Compound & Space group & Functional & Remark & Result \\
\hline
ZnCa$_3$Si$_5$O$_{14}$ & C222 & ML-r²SCAN & - & shear elastic modulus 45.4 GPa \\
Th$_3$BiZr$_3$ & P2$_1$/m & ML-GGA-PBEsol & - & K$_0$ 77 GPa \\
MoFrCl$_6$ & C2/c & ML-r2SCAN+U+rVV10 & without LO-TO splitting & top zone-centre optical mode 371 cm^-1 \\
Ir2Se3 & R-3 & ML-r²SCAN & - & K$_0$ 129 GPa \\